Machine-learning estimates, not calculations

Task: estimate the ML-HSE result for the Fe_Ga–Co_i pair in monoclinic Ga2O3.
Answer: association energy (Fermi level at the host's own trapped hole's level, energy cost of separating the pair) -0.3 eV

Q: What does estimated r²SCAN give for Au migration by the interstitial mechanism in HfO2 [P21/c] (monoclinic, charge +2)?
A: The migration barrier is 3.31 eV.

Task: estimate the ML-estimated r²SCAN result for W_i diffusion in ZnTe (q=0).
Answer: migration barrier 1.03 eV

Q: What does ML-estimated r²SCAN give for migration of the Zr_Ga–V_Ga pair in GaN (q=-2)?
A: The migration barrier is 2.37 eV.

Q: What does ML-predicted HSE give for the Sr_Al–Y_Al pair in AlN?
A: The association energy (E_F at the CBM, energy cost of separating the pair) is -0.04 eV.

Q: What does ML-r²SCAN give for F migration by the vacancy mechanism in SiC [P63mc] (4H, on C's site, paired with a vacancy of C, charge 0)?
A: The migration barrier is 3.57 eV.

Task: estimate the ML-HSE result for the S_As–Mn_i pair in AlAs.
Answer: association energy ((S_As-Mn_i) (q = +2) from S_As (q = +1) + Mn_i (q = +1), energy cost of separating the pair) -0.29 eV

Q: What does ML-predicted r²SCAN give for Mn migration by the interstitial mechanism in GeO2 [P42/mnm] (rutile, charge +1)?
A: The migration barrier is 0.55 eV.

Task: estimate the ML-estimated HSE result for the F_i–Si_i pair in α-quartz SiO2 [P3221, trigonal].
Answer: association energy ((F_i-Si_i) (q = -1) from F_i (q = -1) + Si_i (q = 0), energy cost of separating the pair) 0.91 eV

Task: estimate the ML-estimated r²SCAN result for Mo_i diffusion in GaP (q=+2).
Answer: migration barrier 1.32 eV

Task: estimate the ML-HSE result for the Cd_Zr–P_Si pair in ZrSiO4 [I41/amd, tetragonal] (remark: shallow levels aren't counted).
Answer: (3−/1−) charge transition level above the VBM 6.11 eV

Q: What does ML-predicted HSE give for Se on Si's site next to interstitial vanadium (V, which isn't a vacancy) in diamond cubic Si [Fd-3m] (remark: shallow levels aren't counted)?
A: The (1+/2+) charge transition level above the VBM is 0.12 eV.